Estimates for ideal, clean interfaces

crystal  method  remark  work of separation W_sep [J/m2]
magnesium hydride (100) covered by platinum manganese (001)  ML-predicted r2SCAN+rVV10  this method failed a lab check: work of separation  1.6
germanium (110) covered by cubic strontium zirconate (110)  ML-predicted r2SCAN+rVV10  -  1.3
silicon (111) covered by potassium (111)  ML-predicted r2SCAN+rVV10  this method failed a lab check: work of separation  1.4
Nb(110) on Cu2O(111) (cuprite structure)  ML-predicted r2SCAN+rVV10  this method failed a lab check: a work of adhesion's change between two substrates  3.2
nickel disilicide (111) covered by yttrium monosilicide (111)  ML-predicted r2SCAN+rVV10  -  2.2
P63/mmc Os(0001) on Fd-3m LaRu2(111)  ML-predicted r2SCAN+rVV10  -  3.5
Pm-3m HoTl(100) on P63/mmc Os(0001)  ML-predicted r2SCAN+rVV10  -  3.8
Mo₃B₂ (100) covered by tetragonal yttrium disilicide (103)  ML-predicted r2SCAN+rVV10  -  3.6
Fm-3m NdS(100) on Cmcm NiB(010)  ML-predicted r2SCAN+rVV10  -  2
cesium auride (110) covered by potassium trisulfide (100)  ML-predicted r2SCAN+rVV10  -  0.4
R-3m NaLuS2(10-14) on Pnma Sb2Se3(100)  ML-predicted r2SCAN+rVV10  -  0.3
Fm-3m Co2MnGa(100) on P-421m BaTe3(001)  ML-predicted r2SCAN+rVV10  this method failed a lab check: work of separation  2.3